Task: estimate the ML-DD-RSH-CAM with spin-orbit coupling result for Cs3KRe2N6 in #7.
Answer: predicted energy band gap 3.59 eV

Task: estimate the ML-HSEsol result for LaAlTe2 in #166.
Answer: predicted energy band gap 0.04 eV

Task: estimate the ML-DFT-HSE06 result for Li8GeO3N2 in #1.
Answer: predicted energy band gap 4.11 eV

Task: estimate the ML-DFT-HSE06 result for Ba4LaZr2SbO12 in #146.
Answer: predicted energy band gap 5.54 eV

Q: What does ML-DD-RSH-CAM with spin-orbit coupling give for MgCdPF in #129?
A: The predicted energy band gap is 1.98 eV.

Q: What does ML-DFT-HSE06 give for RbSH·H2O in #36?
A: The predicted energy band gap is 4.82 eV.

Q: What does ML-DD-RSH-CAM with spin-orbit coupling give for NaCaBO3 in #14?
A: The predicted energy band gap is 8.45 eV.

Task: estimate the ML-DFT-HSE06 result for C2H7AgN6O in P21/c.
Answer: predicted energy band gap 4.55 eV

Q: What does ML-DD-RSH-CAM with spin-orbit coupling give for BaLi7Mg2CdAs5 in P3m1?
A: The predicted energy band gap is 1.54 eV.

Q: What does ML-HSE06+D3 give for CaSiSb2 in #122?
A: The predicted energy band gap is 0.81 eV.

Q: What does ML-DFT-HSE06 give for PtCu2AsTe4 in #8?
A: The predicted energy band gap is 0.00 eV.

Q: What does ML-DFT-HSE06 give for Li10Mn9Pb3Se8O24 in #155?
A: The predicted energy band gap is 1.68 eV.

Q: What does ML-DD-r²SCANH with spin-orbit coupling give for LiMgTl3Hg2Se5 in #4?
A: The predicted energy band gap is 1.63 eV.

Task: estimate the ML-DFT-HSE06 result for MnCo3Al4 in #119.
Answer: predicted energy band gap 0.00 eV

Q: What does ML-DFT-HSE06 give for TiRhAs in F-43m?
A: The predicted energy band gap is 1.69 eV.

Q: What does ML-DFT-HSE06 give for Ba2BeS3 in Pnma?
A: The predicted energy band gap is 2.99 eV.